All values below are estimates from a machine-learned model of what the named method would give, not calculations or measurements. Some random noise has been added.

The value we adopt for the ML-estimated DFT-r2SCAN work of separation after relaxation of the Fe(110)/NaCl(110) stack with C at an areal density of 9.1 nm^-2 between the layers (remark: not checked against measurements) is about 0.5 J m-2.
System: the dopant-decorated vacancy Bi4V in Si-I after capturing the N_i defect (remark: all defects neutral); functional: ML-estimated DFT-HSE06; interstitial-to-cluster binding energy: 0.7 eV.
If ML-estimated DFT-HSE06 is used for an extra Na atom between lattice sites trapped by a vacancy decorated with three Be on adjacent substitutional sites in diamond-cubic germanium, the resulting neutral-interstitial binding energy is 2.4 eV.
For the separation energy per unit area (after relaxation, impurity kept on the side that minimizes the energy) of the W(110)/La2SiO5(-101) interface after the addition of B at an areal density of 12.4 nm^-2 (remark: not checked against measurements), ML-estimated DFT-r2SCAN yields 1.49 J m-2.
Q: What is the ML-estimated DFT-HSE06 binding energy (neutral pair from neutral constituents, isolated defects minus complex) for a vacancy–C defect pair (Va_O–C_Sc) in cubic scandium oxide (Ia-3, #206)? A: 1.4 eV.
In ML-estimated DFT-r2SCAN, the segregation energy (final minus initial energy as the dopant leaves the semiconductor interior for the best interface site) associated with one Li atom in an interstitial position placed at the TiPt3 (relaxed from COD 1539263)-on-Ge(001) interface (remark: an idealized interface) is -1.0 eV.
The ML-estimated DFT-r2SCAN interface segregation energy (lowest-energy interface site minus semiconductor bulk site) for the TiCr2/Si(111) heterointerface hosting an extra Cr atom between lattice sites (remark: an idealized interface) is about -2.48 eV.
In the case of Se on Si's site next to interstitial vanadium in zinc-blende SiGe (F-43m, an ordered alloy), the binding energy (neutral defects, > 0 is attractive) from ML-estimated DFT-HSE06 is about 1.0 eV.
Next is a Fe atom occupying a Ge lattice site next to a Sr atom occupying a Si lattice site (FeGe–SrSi) in zinc-blende SiGe (alloy with ordered site occupancy), where ML-estimated DFT-HSE06 puts the association energy for neutral pair from neutral constituents (> 0 is attractive) at 1.66 eV.
Q: What is the ML-estimated DFT-HSE06 Eb (> 0 is attractive) for neutral defects for Au_{i}-Ge_{Si} in disilicon dinitride oxide (Cmc2_1)? A: 0.6 eV.
ML-estimated DFT-HSE06 puts the E<sub>bind</sub> for neutral pair from neutral constituents (isolated defects minus complex) for the H–Sc complex (H<sub>Si</sub>–Sc<sub>i</sub>) in diamond cubic Si (Fd-3m, No. 227) at 3.2 eV.
Note that the ML-estimated DFT-r2SCAN interface segregation energy (referenced to the dopant inside the semiconductor, negative if the best interface site attracts it) for a single H interstitial at the plane of contact between NbIr (relaxed from COD 2310164) and Si(110) (remark: an idealized interface) is about -0.91 eV.
The short answer is that the ML-estimated DFT-HSE06 E$_{bind}$ (energy cost of separating the pair) for neutral pair from neutral constituents for C on O's site next to Sn on Ce's site in ceria (CeO2) (Fm-3m) is 2.3 eV.
Note that the ML-estimated DFT-r2SCAN work of separation for the Pt(001)/GaPO4(01-12) junction incorporating 0.88 ML of Cl (remark: not checked against measurements) is 0.11 J m-2.
For the indium–platinum complex (In_Al–Pt_Al) in θ-alumina, the binding energy (positive if they attract) (between neutral defects) expected from ML-estimated DFT-HSE06 is 0.4 eV.
